ML-DFT-r2SCAN predicts that BaCuInF7 [C2/c, no. 15] has a spacing of the two lowest conduction bands in the spin channel of the CBM of 0.00 eV.

ML-r²SCAN+U gives K2NaMn3F12 [Cm, no. 8] a spacing of the two lowest conduction bands in the spin channel of the CBM of 0.09 eV.

ML-r²SCAN+U predicts that CsNaIrBr6 [P-31c, no. 163] has a spacing of the two lowest conduction bands in the spin channel of the CBM of 0.08 eV.

ML-r²SCAN+U predicts that AlTi3V2(PO4)6 [P1, no. 1] has a spacing of the two lowest conduction bands in the spin channel of the CBM of 0.03 eV.

ML-r²SCAN+rVV10 predicts that C18H38MgN14Ni [P-1] has a spacing of the two lowest conduction bands in the spin channel of the CBM of 0.19 eV.

ML-r²SCAN+rVV10 predicts that V2AlS5 [P1, no. 1] has a spacing of the two lowest conduction bands in the spin channel of the CBM of 0.12 eV.

ML-r²SCAN+U predicts that Mg16Sc2FeCu4O25 [C2/m, no. 12] has a spacing of the two lowest conduction bands in the spin channel of the CBM of 0.24 eV.

ML-r²SCAN+U predicts that Mn4Cd2Ga2Fe6P12O51 [P1] has a spacing of the two lowest conduction bands in the spin channel of the CBM of 0.23 eV.